A fitted model's guesses for known or invented materials (not simulated directly)

compound	space group	method	remark	result
Ba2ZnP2	Cmc21	ML-hybrid DFT (HSE06)	-	electronic contribution to the polarizability 24.5 Å³ per formula unit
amorphous Si0.6B0.4O0.243N1.038	-	ML-r2SCAN+rVV10	a learned potential made the glass	mean cationic coordination number ⟨CN⟩ 3.62